ML-DFT-r2SCAN predicts that melt-quenched amorphous Sn41Si5Se54 (remark: a learned potential made the glass) has a static dielectric constant of 26.2.
ML-DFT-r2SCAN predicts that amorphous P16Se52S32 (remark: a learned potential made the glass) has a static dielectric constant of 7.46.
ML-DFT-r2SCAN gives amorphous Ti68Nb18La7Cu7 oxide (remark: a learned potential made the glass) a static dielectric constant of 29.7.
ML-DFT-r2SCAN gives melt-quenched amorphous 33.3Y2O3·52SiO2·14.7CaO (remark: a learned potential made the glass) a static dielectric constant of 12.1.
ML-DFT-r2SCAN gives melt-quenched amorphous Ge16As28Sb19Se37 (remark: a learned potential made the glass) a static dielectric constant of 18.0.
ML-DFT-r2SCAN gives melt-quenched amorphous 41In2O3·29.9Ga2O3·29.1SnO2 (remark: a learned potential made the glass) a static dielectric constant of 14.5.
ML-DFT-r2SCAN gives melt-quenched amorphous 31.6K2O·55.3HfO2·13.2ZrO2 (remark: a learned potential made the glass) a static dielectric constant of 13.0.
ML-DFT-r2SCAN predicts that melt-quenched amorphous B0.64Si0.36O1.417N0.175 (remark: a learned potential made the glass) has a static dielectric constant of 3.79.
ML-DFT-r2SCAN gives melt-quenched amorphous 77Al2O3·23PbO (remark: a learned potential made the glass) a static dielectric constant of 10.0.
ML-DFT-r2SCAN gives melt-quenched amorphous Ge13Si35Se52 (remark: a learned potential made the glass) a static dielectric constant of 9.3.
ML-DFT-r2SCAN predicts that melt-quenched amorphous 25Al2O3·45ZrO2·30GeO2 (remark: a learned potential made the glass) has a static dielectric constant of 13.1.
ML-DFT-r2SCAN gives melt-quenched amorphous 75.4Al2O3·24.6MgO (remark: a learned potential made the glass) a static dielectric constant of 8.6.
ML-DFT-r2SCAN gives melt-quenched amorphous Ta40Te36Se24 (remark: a learned potential made the glass) a static dielectric constant of 18.7.
ML-DFT-r2SCAN gives melt-quenched amorphous 46.4Al2O3·32.1Y2O3·21.4ZrO2 (remark: a learned potential made the glass) a static dielectric constant of 14.1.
ML-DFT-r2SCAN gives melt-quenched amorphous 96.9SiO2·3.1K2O (remark: a learned potential made the glass) a static dielectric constant of 4.21.
ML-DFT-r2SCAN gives amorphous Ta97Nb3 oxide (remark: a learned potential made the glass) a static dielectric constant of 19.6.
ML-DFT-r2SCAN gives melt-quenched amorphous 93SiO2·3.7B2O3·3.2P2O5 (remark: a learned potential made the glass) a static dielectric constant of 3.78.
ML-DFT-r2SCAN gives melt-quenched amorphous Si13B64N6H17 (2.358 g/cm3) (remark: a learned potential made the glass) a static dielectric constant of 15.3.
ML-DFT-r2SCAN gives amorphous Ta63Se28In9 oxide (remark: a learned potential made the glass) a static dielectric constant of 16.2.
ML-DFT-r2SCAN predicts that amorphous Ti84Al16 oxide (remark: a learned potential made the glass) has a static dielectric constant of 26.8.
ML-DFT-r2SCAN predicts that amorphous Ta41Sr37N13Nb9 oxide (remark: a learned potential made the glass) has a static dielectric constant of 14.7.
ML-DFT-r2SCAN predicts that amorphous Si85Hf15 oxynitride with 36% N (remark: a learned potential made the glass) has a static dielectric constant of 7.11.
ML-DFT-r2SCAN predicts that melt-quenched amorphous Ge30As32Te38 (remark: a learned potential made the glass) has a static dielectric constant of 21.8.
ML-DFT-r2SCAN gives melt-quenched amorphous 68Li2O·32Ta2O5 (remark: a learned potential made the glass) a static dielectric constant of 13.6.
ML-DFT-r2SCAN gives amorphous Ga26Se66Ta8 (remark: a learned potential made the glass) a static dielectric constant of 12.6.
ML-DFT-r2SCAN gives melt-quenched amorphous 30.8Al2O3·49.3SrO·13.7HfO2·6.2Ta2O5 (remark: a learned potential made the glass) a static dielectric constant of 11.6.
ML-DFT-r2SCAN gives melt-quenched amorphous 60.6SnO2·17SiO2·16WO3·6.4Al2O3 (remark: a learned potential made the glass) a static dielectric constant of 11.4.
ML-DFT-r2SCAN predicts that melt-quenched amorphous 73.6HfO2·22.7La2O3·3.7MgO (remark: a learned potential made the glass) has a static dielectric constant of 21.4.
ML-DFT-r2SCAN predicts that amorphous Se73Ge27 oxide (remark: a learned potential made the glass) has a static dielectric constant of 8.4.
ML-DFT-r2SCAN predicts that melt-quenched amorphous 41Al2O3·30B2O3·15Ta2O5·14Bi2O3 (remark: a learned potential made the glass) has a static dielectric constant of 10.1.
ML-DFT-r2SCAN predicts that melt-quenched amorphous 77.2SiO2·8.7B2O3·14.1ZrO2 (remark: a learned potential made the glass) has a static dielectric constant of 4.79.
ML-DFT-r2SCAN predicts that amorphous Si50Al34Mo16 oxide (remark: a learned potential made the glass) has a static dielectric constant of 5.73.